Estimates from a network trained on simulations (not simulated directly):

According to ML-r2SCAN+rVV10, amorphous Si77B19Zr4 oxynitride with 28% N (remark: a learned potential made the glass) has a formation energy of -2.31 eV atom⁻¹.

According to ML-r2SCAN+rVV10, amorphous Fe62Zr19Y19 oxide (remark: a learned potential made the glass) has a formation energy of -2.83 eV atom⁻¹.

According to ML-r2SCAN+rVV10, amorphous Al35Ti26Sr20La19 oxide (remark: a learned potential made the glass) has a formation energy of -3.40 eV atom⁻¹.

According to ML-r2SCAN+rVV10, amorphous Ca41Al37Si22 oxynitride with 42% N (remark: a learned potential made the glass) has a formation energy of -2.40 eV atom⁻¹.

According to ML-r2SCAN+rVV10, amorphous Hf54Sr25Al21 oxide (remark: a learned potential made the glass) has a formation energy of -3.56 eV atom⁻¹.

At the ML-r2SCAN+rVV10 level, amorphous Si–Hf–Al–O–N (18.8 at.% Si, 10.7 at.% Hf, 7.4 at.% Al, 49.2 at.% O and 13.9 at.% N) (remark: a learned potential made the glass) shows a formation energy of -2.74 eV atom⁻¹.

At the ML-r2SCAN+rVV10 level, amorphous Ta₂₁.₂Bi₅.₅Al₂.₈W₁.₂O₆₉.₂ (remark: a learned potential made the glass) shows a formation energy of -2.79 eV atom⁻¹.

At the ML-r2SCAN+rVV10 level, amorphous Te-doped Y2O3 (24 cation % Te) (remark: a learned potential made the glass) shows a formation energy of -3.15 eV atom⁻¹.

According to ML-r2SCAN+rVV10, amorphous PbAsTeS (atomic ratio Pb:As:Te:S = 53:18:9:20) (remark: a learned potential made the glass) has a formation energy of -0.23 eV atom⁻¹.

According to ML-r2SCAN+rVV10, amorphous Hf48Al36Si16 oxynitride with 33% N (remark: a learned potential made the glass) has a formation energy of -2.73 eV atom⁻¹.

According to ML-r2SCAN+rVV10, amorphous AgGeTe (atomic ratio Ag:Ge:Te = 14:7:79) (remark: a learned potential made the glass) has a formation energy of 0.09 eV atom⁻¹.

At the ML-r2SCAN+rVV10 level, amorphous Al59Si22Ga19 oxide (remark: a learned potential made the glass) shows a formation energy of -2.90 eV atom⁻¹.

According to ML-r2SCAN+rVV10, amorphous Al91Ba9 oxide (remark: a learned potential made the glass) has a formation energy of -3.24 eV atom⁻¹.

According to ML-r2SCAN+rVV10, amorphous Ti20Ag51Se29 (remark: a learned potential made the glass) has a formation energy of -0.25 eV atom⁻¹.

According to ML-r2SCAN+rVV10, amorphous Si₂₀.₂B₅.₆Ge₅.₂La₃.₈O₆₅.₁ (remark: a learned potential made the glass) has a formation energy of -2.80 eV atom⁻¹.

At the ML-r2SCAN+rVV10 level, amorphous B₂₀Hf₁₁Al₆.₈O₆₂.₂ (remark: a learned potential made the glass) shows a formation energy of -3.03 eV atom⁻¹.

At the ML-r2SCAN+rVV10 level, amorphous Ta₁₄.₆Zr₁₀.₅Al₄.₈Si₁.₉O₆₈.₃ (remark: a learned potential made the glass) shows a formation energy of -3.24 eV atom⁻¹.

At the ML-r2SCAN+rVV10 level, amorphous Sn10Sb11Te79 (remark: a learned potential made the glass) shows a formation energy of 0.04 eV atom⁻¹.

According to ML-r2SCAN+rVV10, amorphous NbTaSbS (atomic ratio Nb:Ta:Sb:S = 41:37:12:10) (remark: a learned potential made the glass) has a formation energy of -0.18 eV atom⁻¹.

At the ML-r2SCAN+rVV10 level, amorphous In₁₂.₄Hf₁₁.₃Sn₇.₅Zn₆.₄O₆₂.₅ (remark: a learned potential made the glass) shows a formation energy of -2.38 eV atom⁻¹.

According to ML-r2SCAN+rVV10, amorphous Si₂₅.₅Li₁₅.₆O₅₈.₈ (remark: a learned potential made the glass) has a formation energy of -2.85 eV atom⁻¹.

At the ML-r2SCAN+rVV10 level, amorphous AsSeS (atomic ratio As:Se:S = 43:37:20) (remark: a learned potential made the glass) shows a formation energy of -0.03 eV atom⁻¹.

According to ML-r2SCAN+rVV10, amorphous Ga67Sr33 oxide (remark: a learned potential made the glass) has a formation energy of -2.38 eV atom⁻¹.

At the ML-r2SCAN+rVV10 level, amorphous Hf75Sr13Ti12 oxide (remark: a learned potential made the glass) shows a formation energy of -3.66 eV atom⁻¹.

According to ML-r2SCAN+rVV10, amorphous Al57Ti29Y14 oxide (remark: a learned potential made the glass) has a formation energy of -3.36 eV atom⁻¹.

At the ML-r2SCAN+rVV10 level, amorphous Al₃₀.₈Mg₈.₃Y₂.₅O₅₈.₃ (remark: a learned potential made the glass) shows a formation energy of -3.23 eV atom⁻¹.

According to ML-r2SCAN+rVV10, amorphous Y₁₃.₁Ge₁₂Ti₆.₅Lu₄.₇O₆₃.₇ (remark: a learned potential made the glass) has a formation energy of -3.06 eV atom⁻¹.

According to ML-r2SCAN+rVV10, amorphous GeSbTeS (atomic ratio Ge:Sb:Te:S = 6:23:58:13) (remark: a learned potential made the glass) has a formation energy of -0.01 eV atom⁻¹.

At the ML-r2SCAN+rVV10 level, amorphous SbSeS (atomic ratio Sb:Se:S = 24:40:36) (remark: a learned potential made the glass) shows a formation energy of -0.05 eV atom⁻¹.

According to ML-r2SCAN+rVV10, amorphous Ti₂₅.₈Lu₉.₁O₆₅.₂ (remark: a learned potential made the glass) has a formation energy of -3.46 eV atom⁻¹.

At the ML-DFT (r2SCAN) level, amorphous WNiBP (atomic ratio W:Ni:B:P = 57:28:8:7) (remark: a learned potential made the glass) shows a formation energy of 0.14 eV atom⁻¹.

At the ML-r2SCAN+rVV10 level, amorphous GeSiS (atomic ratio Ge:Si:S = 61:17:22) (remark: a learned potential made the glass) shows a formation energy of -0.01 eV atom⁻¹.